Properties predicted by machine learning

crystal  symmetry  method  static k value
triclinic C17H9Cl2NO3Pb  P-1, #2  ML-r²SCAN and r²SCAN+rVV10  5.70
rhombohedral YPaSe4 (yttrium protactinium selenide)  R-3m, #166  ML-r²SCANh  23.1